## Ti3NbBi9As2O27 (I4mm)
ML-HSE06 results
predicted band gap: 2.7 eV

## KMgScCl6 (P-31c)
ML-HSE06 results
predicted band gap: 5.7 eV

## Zn4Sb2O9 (P-3c1)
ML-HSE06 results
predicted band gap: 3.2 eV

## LuZnPO (R-3m)
ML-DD-RSH-CAM with spin-orbit coupling results
predicted band gap: 2.0 eV

## Be31CoO32 (Fmm2)
ML-evGW0 results
predicted band gap: 6.6 eV

## Li5MgZnAs3 (P3m1)
ML-HSE06 results
predicted band gap: 1.5 eV

## Na(CH4ON2)Cl·H2O (C2)
ML-HSE06 results
predicted band gap: 6.5 eV

## Mg3Be4Te7 (P21)
ML-GW (G0W0@HSE06) results
predicted band gap: 3.9 eV